Crystal & Space group & System & Functional & Remark & ε(-1/0) − E$_{v}$ [eV] \\
\hline
icosahedral boron arsenide (B$_{6}$As) & - & point defect N$_{\mathrm{As}}$ & ML-r2SCAN with HSE06 band edges & further charges may be stable & 2.54 \\
Al$_{2}$BaC$_{2}$ & P-3m1 & point defect Va$_{\mathrm{Al}}$ & ML-r2SCAN with HSE06 band edges & further charges may be stable & 0.58 \\
Ta$_{2}$O$_{5}$ (tantalum pentoxide) & Cm & point defect Hf$_{\mathrm{Ta}}$ & ML-r2SCAN with HSE06 band edges & further charges may be stable & 0.88 \\
VMnLaO$_{6}$ & R3m & antisite vanadium on the La sublattice & ML-r2SCAN with HSE06 band edges & further charges may be stable & 2.45 \\